Estimates, from a fitted model

Each compound, then its ML-estimated bulk modulus B [GPa]
Mo0.98Co0.02Se2 is 45.8
KInTe3O8 is 33.3
Al0.1Fe0.9O2H is 135
N8F3 is 6.0
SrFe4O7 is 136
Sr2ErAl8PO18 is 122
Na0.02Cu0.98O is 122
Mg0.93Fe0.07O is 165
Ca2Y2Al2WO11 is 141
Sr8Ni2Te2I6O13 is 47.2
SMg2 (P63/mmc) is 52
KDy4Ag3O8 is 104
NdB12 is 214
La2HgS4 is 64
NbGe is 171
GeCo4 is 183